non-crystalline 69TiO2–16MgO–15HfO2 (mol%); ML-r2SCAN+rVV10 (remark: a learned potential made the glass); Young's modulus: 129 GPa
GaN/Zn0.7Y0.3O1.15 interface; ML-r2SCAN with hybrid band edges (remark: a learned potential made the glass; this method failed a lab check); electron tunneling barrier: -0.11 eV
PdPtTe3 (space group P321, #150); ML-r2SCAN meta-GGA; bulk modulus: 56 GPa
Ti8NiRh3 (space group P4/mmm); ML-r2SCAN meta-GGA; plasma energy ħω_p: 3.62 eV
HgS4Zn3 (space group P-43m, #215), S_i, optimal growth conditions for forming the defect; ML-r2SCAN+rVV10 with HSE06 band edges (remark: further charges may be stable); formation energy ΔEf with the Fermi level at the center of the bandgap: 1.94 eV
orthorhombic Mg2SiO4(101) on a trigonal SnS2(0001) substrate; ML-r2SCAN+rVV10 with HSE06 band edges; band offset VBM(Mg2SiO4) − VBM(SnS2): 0.57 eV
BNi3Pr (space group Pm-3m, #221), (221) surface; ML-r2SCAN+rVV10; surface energy: 1.72 J/m^2
Sc2ZrN3 (space group Immm); ML-r2SCAN meta-GGA; estimated VBM–CBM gap: 0.00 eV
Pt4SnZn2 (space group P4/mmm, #123), (100) surface; ML-r2SCAN meta-GGA; E_vac − EF: 4.61 eV
Fd-3m ZnAl2O4(110) on Fd-3m Ge(110); ML-r2SCAN+rVV10 with HSE06 band edges; band offset VBM(ZnAl2O4) − VBM(Ge): -3.91 eV
Ge5Mg4Sb4 (space group P-43m, #215); ML-r2SCAN+rVV10; heat of formation: -0.06 eV/atom
tetragonal ZnSnSb2(100) with a hexagonal Co(10-10) overlayer; ML-r2SCAN+rVV10 with HSE06 band edges (remark: this method failed a lab check); Schottky barrier to the conduction band: 0.43 eV
Bi2TeSe2 (space group R-3m), (01-111) surface, from the bulk band edges; ML-r2SCAN+rVV10; IP: 5.35 eV
tetragonal SnO2(100) with a cubic Ti3AlN(100) overlayer, fit 2; ML-r2SCAN+rVV10 with HSE06 band edges (remark: this method failed a lab check); Schottky barrier to the conduction band: -0.54 eV
PtGeAs (space group P2/m); ML-r2SCAN meta-GGA; estimated VBM–CBM gap: 0.00 eV
O4SiZn2 (space group Cmc2_1, #36), calculated at 300 K; ML-r2SCAN meta-GGA; isotopically pure κph: 10.5 W m-1 K-1